Q: What does ML-r2SCAN give for RbSrRuO4H (space group P21)?
A: The hole effective mass is 20.5 m_e.

Task: estimate the ML-r²SCAN+rVV10 with HSE06 band edges result for the AuAl2(111)–1L-BiOI interface (remark: this method failed a lab check).
Answer: n-type Schottky barrier -0.55 eV

Q: What does ML-r2SCAN give for glassy Al2O3-SnO2 (49.6 mol% SnO2, balance Al2O3) (remark: a learned potential made the glass)?
A: The dielectric constant κ (static) is 11.0.

Q: What does ML-r2SCAN give for AgMnV6 (space group P4/mmm)?
A: The elastic shear modulus is 60 GPa.

Q: What does ML-r²SCAN+rVV10 with HSE06 band edges give for CuZn(110) on a polar orthorhombic hafnia-structured ZrO2(100) substrate?
A: The n-type Schottky barrier is 1.30 eV.

Q: What does ML-r2SCAN give for SnHf14PdO32 (space group P1)?
A: The bulk modulus is 208 GPa.

Q: What does ML-r2SCAN give for GdB6/GaN(0001)?
A: The γ_int is 1.44 J/m2.

Task: estimate the ML-r²SCAN+rVV10 with HSE06 band edges result for I-42m Cu2CdGeTe4(001) on Fm-3m CaO(100).
Answer: ΔEv (Cu2CdGeTe4 relative to CaO) 1.81 eV

Task: estimate the ML-r²SCAN+rVV10 result for the PdTe2–1L-MoSSe (Se side down) interface.
Answer: unrelaxed work of separation W_sep 0.30 J/m2

Q: What does ML-r2SCAN give for RbNa3(NO3)4 (space group R32)?
A: The elastic shear modulus is 10.2 GPa.

Task: estimate the ML-r²SCAN+rVV10 with HSE06 band edges result for the W(100)–1L-arsenene interface (remark: this method failed a lab check).
Answer: n-type Schottky barrier 1.16 eV

Task: estimate the ML-r²SCAN with HSE06's shift result for glassy ZnO-GeO2-SiO2-HfO2 (16 mol% GeO2, 14 mol% SiO2 and 13 mol% HfO2, balance ZnO) (remark: a learned potential made the glass; this method failed a lab check).
Answer: estimated Tauc-plot optical bandgap 3.74 eV

Q: What does ML-r2SCAN give for zinc in tantalum at 850 K?
A: The ΔG_seg (bulk → GB) is -0.81 eV.

Q: What does ML-r2SCAN give for the tantalum–tungsten anti-site defect pair in W2Ta2As (space group C2/m) (charge: 0)?
A: The site-exchange energy for two neighboring atoms is -0.10 eV.

Task: estimate the ML-r2SCAN result for Ga12Fe (space group P3m1).
Answer: elastic shear modulus 29.6 GPa

Task: estimate the ML-r2SCAN result for V2LaC (space group Pm-3n).
Answer: bulk modulus 110 GPa